| Compound | Theory | Remark | ρ [g/cc] |
|---|---|---|---|
| glassy Zr₀.₆₃Hf₀.₂₁La₀.₁₆O₁.₉₂ | ML-r²SCAN+rVV10 | a learned potential made the glass | 6.44 |
| glassy Y₀.₆₈Al₀.₃₂O₁.₅ | ML-r²SCAN+rVV10 | a learned potential made the glass | 4.61 |
| melt-quenched amorphous Al₂₅Mo₅₅Ni₂₀ | ML-DFT-r2SCAN | a learned potential made the glass | 8.16 |
| glassy In₃₃Sb₂₀Te₄₇ | ML-r²SCAN+rVV10 | a learned potential made the glass | 5.95 |
| glassy Si₀.₄₆Al₀.₄₁Ca₀.₁₃O₁.₆₆₅ | ML-r²SCAN+rVV10 | a learned potential made the glass | 2.63 |
| amorphous Si56Sr23Al21 oxide | ML-r²SCAN+rVV10 | a learned potential made the glass | 2.97 |
| glassy Hf₀.₅₁La₀.₂Ti₀.₁₅Al₀.₁₄O₁.₈₃ | ML-r²SCAN+rVV10 | a learned potential made the glass | 7.26 |
| amorphous Co73W15B12 | ML-DFT-r2SCAN | a learned potential made the glass | 10.94 |
| amorphous Fe58Nb28Zr6B8 | ML-DFT-r2SCAN | a learned potential made the glass | 7.81 |
| amorphous Ti49Al25Ni20Si6 oxide | ML-r²SCAN+rVV10 | a learned potential made the glass | 3.86 |
| amorphous Ge43S38Se19 | ML-r²SCAN+rVV10 | a learned potential made the glass | 3.76 |
| glassy La₆P₄₉S₄₅ | ML-r²SCAN+rVV10 | a learned potential made the glass | 2.86 |